Er2Mn3Ga (Cm) was studied in ML-DFT (r2SCAN), where its −ε′/ε″ (633 nm) equals 0.09.

Fe2VO5 (P2_1/c) was studied in ML-r2SCAN+U, where its estimated min. direct gap equals 1.04 eV.

Within ML-DFT (r2SCAN), AlSiO3 (P-31m) is found to have an elastic modulus of 253 GPa.

Within ML-r2SCAN+rVV10, Sn4AsSeS2 (P2/m) is found to have a cohesive energy with SOC of 3.40 eV atom⁻¹.